Values estimated by a neural network for known or invented materials (not simulated directly)

Calculations on Ca₁₄Al₇CrGe₁₅ (#160) with ML-r²SCAN yield a free-carrier plasma frequency of 1.4 eV.
Calculations on OFe₃As₃ (#11) with ML-r²SCAN yield a free-carrier plasma frequency of 2.2 eV.
With ML-r²SCAN, we obtain for CoPt₆Cu (#123) a free-carrier plasma frequency of 5.6 eV.
Calculations on HfYN₂ (#194) with ML-r2SCAN, from the Fermi surface yield a mean plasma frequency of 4.3 eV.